Rough figures, taken from calculations and perturbed at random

- monoclinic hafnium(IV) oxide, lutetium–fluorine defect pair ($\mathrm{Lu_{Hf}}$–$\mathrm{F_{i}}$): approximate HSE06 (remark: Lu_Hf–F_i(0) can rearrange into a lower defect; the host may rearrange around Lu_Hf–F_i(0); the host may rearrange around Lu_Hf–F_i(-1); Lu_Hf–F_i can rearrange into a lower defect) (-/0) acceptor level above the valence band 0.98 eV
- 4H-carborundum in P6$_3$mc, No. 186, carbon–silicon divacancy ($\mathrm{V_{C}}$–$\mathrm{V_{Si}}$): approximate HSE06 (remark: v_Si can rearrange into a lower defect) complex binding energy for neutral defects (positive means attraction) 4.36 eV